Estimates, from a fitted model

For each compound: ML-estimated modulus of elasticity [GPa]; ML-estimated formation enthalpy [eV/atom]; ML-estimated atomic volume [Å³]
Ta0.5V0.5C: 490, -0.65, 10.14
Cd6Ge5: 63, 0.06, 22.2
TaC0.2485N0.7455: 490, -1.07, 10.63
La0.07Co0.93MnSi (space group P4/nmm): 220, -0.45, 12.64
Hf4ZrC4N (space group Fm-3m): 450, -1.30, 12.54
AlGa3GeOsPd: 160, -0.42, 16.07
Al0.752In0.048Co6.32W0.88: 260, -0.09, 11.61
WGa2: 190, -0.03, 15.54
Hf5Hg19: 64, -0.15, 21.2
Sc6Ge6PbSeO24: 140, -2.62, 12.67
Ti2V3P4As: 240, -1.00, 14.40
Ti2SiSn: 160, -0.60, 17.47
Gd2CdGe2: 120, -0.76, 22.8
La1.34Ga0.66O3 (space group R-3c): 120, -3.31, 16.27
VGe2: 250, -0.17, 14.89
B4H6S9: 16, -0.41, 17.59
Sc1.31Yb0.69Si2O7: 200, -3.52, 11.90
ZrC0.9216N0.0384 (space group Fm-3m): 410, -1.09, 13.13
Al2Gd2MgO7: 260, -3.61, 10.75
scandium digermanate (Sc2Ge2O7) (space group C2/m): 180, -2.87, 12.27
Tb2Zr2GeCr2C4: 230, -0.65, 14.36
Re0.92I0.08: 360, 0.02, 15.66
Sr2HfGa2Te7: 40, -1.07, 32.6
Sc2CrGe3: 160, -0.66, 17.06